Output of a DFT surrogate:

ML-r2SCAN meta-GGA predicts that La2AgZn3In4 [P1, No. 1] has a heat of formation of -0.45 eV atom⁻¹.
ML-r2SCAN meta-GGA gives Sc4GaAlN2 [P-6m2] a heat of formation of -1.30 eV atom⁻¹.
ML-r²SCANh gives CuAsSe [P3m1, No. 156] a heat of formation of -0.10 eV atom⁻¹.
ML-r²SCAN+rVV10 predicts that CaHg4Bi4 [I4/m, No. 87] has a heat of formation of -0.11 eV atom⁻¹.
ML-r²SCAN+U predicts that TiMoF6 [C2/m, No. 12] has a heat of formation of -3.19 eV atom⁻¹.
ML-r2SCAN meta-GGA gives SrGe6Cu2 [P4/mmm, No. 123] a heat of formation of -0.04 eV atom⁻¹.
ML-r²SCAN+rVV10 gives BiTi2Al4 [P2221, No. 17] a heat of formation of -0.31 eV atom⁻¹.
ML-r²SCAN+rVV10 gives SrPdSb [P63/mmc, No. 194] a heat of formation of -1.01 eV atom⁻¹.